Estimated by a model fitted to DFT

At the estimated HSE06 level, As on Si's site next to interstitial vanadium (V, which isn't a vacancy) in 3C-SiC in F-43m (remark: shallow levels aren't counted) shows a transition level above valence band (+3/+2) of 0.67 eV.